Machine-learning estimates for known or invented materials (not simulated directly):

formula  symmetry  case  theory  vacuum work function [eV]
YRuSn2  Cmcm, #63  (110) surface  ML-DFT (r2SCAN)  3.61
Sc2Zr2C3  C2/m, #12  (31-2) surface  ML-DFT (r2SCAN)  3.40